{"formula": "Ba₂CaB₆O₁₂", "sg": "R3̄c", "xc": "ML-r²SCAN", "static permittivity": 7.1}
{"formula": "Li₄Ca₂Cr₃Co₂O₁₂", "sg": "C2", "xc": "ML-HSEsol", "static permittivity": 15.0}
{"formula": "Ca3Co2O7", "sg": "Cmc21", "xc": "ML-r2SCAN+U and HSE06", "static permittivity": 22.2}
{"formula": "Mg₂Be₁₂ZnO₁₅", "sg": "P1", "xc": "ML-r2SCAN and PBEsol+U", "static permittivity": 7.5}
{"formula": "Li4ScSbWCO6", "sg": "R3m", "xc": "ML-r²SCAN", "static permittivity": 16.6}
{"formula": "Na₂AgAsS₄", "sg": "I4̄", "xc": "ML-r²SCAN", "static permittivity": 8.8}
{"formula": "Rb12VAu18S16", "sg": "P-1", "xc": "ML-r2SCAN and r2SCAN+rVV10", "static permittivity": 7.7}
{"formula": "Ge₂SnP₃", "sg": "C2/m", "xc": "ML-r2SCAN and r2SCAN+rVV10", "static permittivity": 13.3}
{"formula": "MgNi₆GeAs₂O₁₅", "sg": "P3", "xc": "ML-r2SCAN+U and HSE06", "static permittivity": 10.9}
{"formula": "Ca4Ta2O9", "sg": "P21/c", "xc": "ML-r²SCAN", "static permittivity": 26.2}
{"formula": "Cs₂Rb₄W₃O₁₂", "sg": "R3̄m", "xc": "ML-r²SCAN", "static permittivity": 6.8}
{"formula": "Ca₈Al₄As₂Pb₆S₁₇", "sg": "C2/m", "xc": "ML-r²SCAN", "static permittivity": 35.3}
{"formula": "Ba2GeO4", "sg": "P42212", "xc": "ML-r2SCANh", "static permittivity": 14.4}
{"formula": "V2TiPt4Sb4", "sg": "I-42m", "xc": "ML-r²SCAN", "static permittivity": 23.7}
{"formula": "Ga2Sc2SnO8", "sg": "C2/m", "xc": "ML-r²SCAN", "static permittivity": 12.2}
{"formula": "MnNb2F12", "sg": "P-1", "xc": "ML-r2SCAN+U+rVV10 and HSE06", "static permittivity": 6.03}